A fitted model's guesses (not simulated directly):

rhombohedral NiRh3As3S5 [R3] by ML-DFT (r2SCAN) => E_form -0.59 eV atom⁻¹
single-layer SnS2/Ni(111) by ML-r2SCAN+rVV10 with HSE06 band edges (remark: this method failed a lab check) => electron barrier height 0.33 eV
tetragonal CrFeZn2 [I-4m2] by ML-DFT (r2SCAN) => plasma frequency ωp 3.91 eV
interface of CdTe0.0625S0.9375 with Si, strained to InP (001) by ML-HSE06 with spin–orbit coupling (remark: this method failed a lab check) => band offset VBM(CdS0.9375Te0.0625) − VBM(Si) -1.06 eV
a-Zr0.6Ti0.4O2/GaAs by ML-r2SCAN with hybrid band edges (remark: a learned potential made the glass; this method failed a lab check) => conduction-band offset ΔEc (Zr0.6Ti0.4O2 relative to GaAs) 1.02 eV
Cs2Sc6Ge5Se7 [P-1] by ML-DFT (r2SCAN) => G 22.2 GPa
La3Ga3Ir2O12 [Ia-3d] by ML-DFT (r2SCAN) => optical permittivity ε_opt 5.11
PtSi(011) (Pnma) deposited on SrO(100) (Fm-3m) by ML-r2SCAN+rVV10 (remark: this method failed a lab check) => work of separation W_sep 1.45 J m-2
a-Mg0.58Li0.42Ox by ML-r2SCAN with HSE06's shift (remark: a learned potential made the glass; this method failed a lab check) => predicted Tauc band gap 4.38 eV
cubic LiMnCoSb [F-43m], neutral lithium vacancy (V_Li), μ_Li at the Li-rich limit by ML-DFT (r2SCAN) => formation enthalpy 0.17 eV
monoclinic MgZr2Al4Ni4W3 [C2/m] by ML-DFT (r2SCAN) => G 91 GPa
Dy2Ni2Au [Pnma] by ML-DFT (r2SCAN) => E_form -0.58 eV atom⁻¹
rhombohedral ZnPtF6 [R-3], substitutional sulfur impurity at the fluorine site (S_F) by ML-r2SCAN with HSE06 band edges (remark: further charges may be stable) => E(0/1+) - E_VBM 1.35 eV
KSnTe [Pc], (110) surface by ML-r2SCAN+rVV10 => VBM depth below vacuum 3.72 eV
Al3Cu2Se6 [C2/m], (001) surface by ML-r2SCAN+rVV10 => work function φ 5.87 eV
orthorhombic Y2Cu2Zn [Immm] by ML-DFT (PBEsol) => predicted energy gap 0.00 eV
hexagonal GdAg2Al3 [P6/mmm], neutral aluminum vacancy (V_Al), μ_Al at the Al-rich limit by ML-DFT (r2SCAN) => formation enthalpy 1.26 eV
orthorhombic MgBeB14 [Imma], beryllium-on-boron antisite defect (Be_B) by ML-r2SCAN with HSE06 band edges (remark: further charges may be stable) => E(0/1+) - E_VBM 0.27 eV
NaCl(100) (Fm-3m)/CaCN2(01-12) (R-3m) heterojunction by ML-r2SCAN+rVV10 with HSE06 band edges => band offset VBM(NaCl) − VBM(CaCN2) -2.17 eV
orthorhombic La2Ga6Ni16Sn3Ir3 [Immm], tin diffusing interstitially, path: the easiest by ML-r2SCAN on a learned potential's paths => barrier height for migration 0.73 eV
orthorhombic Mg14CoVO16 [Pmmm] by ML-r2SCAN+U => hole eff. mass 12.5 m_0
tetragonal Mn2Cr2GeH [P-4] by ML-DFT (r2SCAN) => plasma frequency ωp 2.07 eV
amorphous silicon aluminum oxynitride (Si0.85Al0.15O0.697N0.819) by ML-r2SCAN with HSE06's shift (remark: a learned potential made the glass; this method failed a lab check) => predicted Tauc band gap 5.13 eV
hexagonal Y7MgCu11P7O10 [P-6m2], (10-12) facet by an ML model of the study of adsorption in HSE06 (starting from r2SCAN's structures) => ΔE_ads(OH) at the HSE06 level -1.02 eV
a-SiO2 covered by AgRh by ML-DFT (r2SCAN) (remark: a learned potential made the glass; this method failed a lab check) => eWF 4.02 eV
amorphous Sr51Si40Ti9 oxide by an ML model of a learned potential => density (d) 3.69 g/cm³
Nb2CuAsRh5S9 [Imm2] by ML-DFT (r2SCAN) => predicted energy gap 0.00 eV
stack of two WSe2 monolayers by ML-r2SCAN+rVV10 (remark: this method failed a lab check) => ideal work of separation 0.350 J m-2
CsCuCl2 [R-3m] by ML-r2SCAN+rVV10 => hole eff. mass 11.8 m_0
cubic Ti3Ir2SnO [Fd-3m] by ML-DFT (r2SCAN) => E_form -1.28 eV atom⁻¹
In0.6875Ga0.3125As/In0.5Al0.375Ga0.125As on GaSb(110) by ML-HSE06 with spin–orbit coupling (remark: this method failed a lab check) => band offset VBM(In0.6875Ga0.3125As) − VBM(In0.5Al0.375Ga0.125As) 0.14 eV
amorphous S47Ge46Na7 oxide by ML-r2SCAN+rVV10 (remark: a learned potential made the glass) => mass per unit volume 3.34 g/cm³